These calculated values have been blurred a little, so none is exact

ZrO2 (space group P42/nmc), +3 state of Al_i, tetragonal
functional: approximate r2SCAN
remark: 1 of the search's elastic bands or relaxations gave no result, which could hide a lower path; The r2SCAN search in 96 sites also met a path whose top is at only about 2.1 eV
activation energy for migration (within the (0 0 1) plane): 2.82 eV

NiSi (space group Pnma), C migration by the interstitial mechanism, orthorhombic
functional: approximate r2SCAN
migration energy (along [1 0 0]): 1.09 eV

wurtzite AlN, Ni atom at an interstitial site carrying total charge +2, unpaired electrons: 2
functional: approximate r2SCAN
migration barrier (within the (0 0 1) plane): 1.69 eV

Pt (space group Fm-3m), vanadium migration by the vacancy mechanism, fcc, on Pt's site, paired with a vacancy of Pt
functional: approximate r²SCAN
remark: In r2SCAN the guest polarises the host, so that the supercell has 14 Bohr magnetons at the lowest form, and 4 at the saddle
migration barrier (in all three dimensions): 1.54 eV

AlAs, -2 state of Zr on Al moving with a neighbouring V_Al, zinc-blende
functional: approximate HSE06
migration barrier (in all three dimensions): 1.52 eV

GeO2, interstitial Cu atoms [+2], rutile, unpaired electrons: 1
functional: approximate r2SCAN
migration enthalpy (along [0 0 1]): 1.03 eV

Y2O3 (space group Ia-3), interstitial germanium diffusion, bixbyite, charge +4
functional: approximate r2SCAN
migration barrier (in all three dimensions): 1.98 eV

BeO (space group P63mc), Li hopping via vacancies, wurtzite, on Be's site, paired with a vacancy of Be, charge -3
functional: approximate HSE06
remark: The guest and the vacancy have formal charges of one sign, so they may repel, and be kept together only by the definition
migration enthalpy (within the (0 0 1) plane): 1.44 eV

BN (space group P63/mmc), F interstitial [-1], hexagonal
functional: approximate r2SCAN
long-range migration barrier (within the (0 0 1) plane): 0.16 eV

HfZrO4, Br atom at an interstitial site carrying total charge +1, ordered ferroelectric
functional: approximate r2SCAN
migration enthalpy (along [0 0 1]): 1.23 eV

CdTe, Al on the Cd site paired with a Cd vacancy carrying total charge -1, zinc-blende
functional: approximate r2SCAN
activation energy for migration (in all three dimensions): 2.01 eV

TiO2, F(i) [-1], rutile
functional: approximate r2SCAN
remark: In r2SCAN a form with the displaced host atom further from the guest, or the host further rearranged, lies up to 0.2 eV below the lowest compact form
kinetic barrier to long-range diffusion (along [0 0 1]): 0.34 eV

C (space group Fd-3m), interstitial manganese diffusion, diamond-cubic, charge +1
functional: approximate HSE06
energy barrier for diffusion (excluding formation) (in all three dimensions): 1.88 eV

rhombohedral YOF, interstitial Au atom carrying total charge +1
functional: approximate r2SCAN
kinetic barrier to long-range diffusion (within the (0 0 1) plane): 1.79 eV

GaAs (space group F-43m), interstitial Ag atom, q = +1, zinc-blende
functional: approximate HSE06
diffusion barrier (in all three dimensions): 0.6 eV

Cu, Zn_Cu-V_Cu pair, fcc
functional: approximate r2SCAN
activation energy for migration (in all three dimensions): 1.13 eV

GaP (space group F-43m), Au_i in the -1 charge state, zinc-blende
functional: approximate r2SCAN
hopping barrier for long-range diffusion (in all three dimensions): 1.02 eV

Si2N2O (space group Cmc21), interstitial argon diffusion, orthorhombic, charge 0
functional: approximate r2SCAN
activation energy for migration (along [0 0 1]): 0.94 eV

Ga2O3, B on interstitial sites carrying total charge +3, β-phase
functional: approximate r2SCAN
kinetic barrier to long-range diffusion (along [0 1 0]): 1.45 eV

α-quartz SiO2, -3 state of mobile interstitial N
functional: approximate r2SCAN
remark: r2SCAN's barrier changed by +0.39 eV from the smaller supercell to the larger, so it may not be converged in the cell's size; In r2SCAN another form that isn't compact lies up to 0.2 eV below the one that the barrier counts from; The lowest form's or the saddle's largest moves, in the smaller cell and then in HSE06, add up to over 0.8 Å, so HSE06's value is less sure
migration barrier (in all three dimensions): 1.69 eV

In0.5Ga0.5As, with In and Ga in alternate (001) planes (the real alloy is mostly random), mobile interstitial Ag in charge state +1
functional: approximate HSE06
energy barrier for diffusion (excluding formation) (in all three dimensions): 0.19 eV

ZnTe, Cl_Te-V_Te pair in charge state +1, zinc-blende
functional: approximate r2SCAN
migration barrier (in all three dimensions): 2.1 eV

rock-salt MgO, Zr(i)(+2), unpaired electrons: 2
functional: approximate r2SCAN
remark: In r2SCAN a form with the displaced host atom further from the guest, or the host further rearranged, lies up to 0.6 eV below the lowest compact form; If the spin changes on the way, to 0 unpaired electrons, the barrier in r2SCAN could be as low as 0.55 eV; If the spin changes on the way, to 0 unpaired electrons, the barrier in HSE06 could be as low as 0.45 eV
energy barrier for diffusion (excluding formation) (in all three dimensions): 1.21 eV

Al2O3 (space group C2/m), interstitial Br diffusion, θ-phase, charge -1
functional: approximate HSE06
remark: In r2SCAN a form with the displaced host atom further from the guest, or the host further rearranged, lies up to 0.5 eV below the lowest compact form
energy barrier for diffusion (excluding formation) (along [0 1 0]): 1.06 eV

SiC (space group P63mc), Zr interstitial, q = 0, 4H, unpaired electrons: 2
functional: approximate r2SCAN
remark: If the spin changes on the way, to 0 unpaired electrons, the barrier in r2SCAN could be as low as 1.45 eV; If the spin changes on the way, to 0 unpaired electrons, the barrier in HSE06 could be as low as 1.50 eV
migration enthalpy (within the (0 0 1) plane): 1.66 eV

GaSb (space group F-43m), diffusing O interstitials in the 0 charge state, zinc-blende
functional: approximate r2SCAN
energy barrier for diffusion (excluding formation) (in all three dimensions): 1.75 eV

BAs (space group F-43m), Al_B–V_B pair, q = -3, zinc-blende
functional: approximate r2SCAN
remark: The r2SCAN search in 216 sites also met a path whose top is at only about 3.4 eV
migration barrier (in all three dimensions): 3.61 eV

hafnon, HfSiO4, Sn on interstitial sites [+4]
functional: approximate r2SCAN
rate-limiting migration barrier (along [0 0 1]): 1.33 eV

LaAlO3 (space group R-3c), diffusing Cl interstitials, q = +1, rhombohedral
functional: approximate HSE06
diffusion barrier (in all three dimensions): 2.06 eV

HfO2, La_i [+3], polar orthorhombic
functional: approximate r2SCAN
remark: In r2SCAN a form with the displaced host atom further from the guest, or the host further rearranged, lies up to 0.3 eV below the lowest compact form; The r2SCAN search in 96 sites also met a path whose top is at only about 2.9 eV
migration barrier (along [0 0 1]): 3.36 eV

bcc Nb, Nb-site Pt with an adjacent Nb vacancy
functional: approximate r2SCAN
rate-limiting migration barrier (in all three dimensions): 1.48 eV

ZnO (space group P63mc), Ta interstitial carrying total charge +5, wurtzite
functional: approximate HSE06
remark: In r2SCAN a form with the displaced host atom further from the guest, or the host further rearranged, lies up to 0.8 eV below the lowest compact form
migration barrier (within the (0 0 1) plane): 1.22 eV